Estimated by a model fitted to DFT

A complex of an interstitial C atom and an interstitial K atom in monoclinic HfO2 was studied in estimated hybrid DFT (HSE06), where its binding energy (positive if they attract) (between neutral defects) equals 2.62 eV.
Within estimated DFT (r2SCAN), diffusion of the Re_Ti-V_Ti complex in anatase TiO2 (-1 charge state) is found to have a migration barrier of 2.85 eV.
Within surrogate hybrid DFT (HSE06), a complex of a Ga substitutional on O and an I substitutional on O in B4 ZnO (remark: shallow levels aren't counted) is found to have a transition level above valence band (+2/0) of 1.45 eV.
Within ML-hybrid DFT (HSE06), a complex of a Cd substitutional on Ga and a Cu substitutional on Ga in α-GaN is found to have a binding energy (positive if they attract) (Cd_Ga(-1) + Cu_Ga(-1) → Cd_Ga–Cu_Ga(-2)) of -0.24 eV.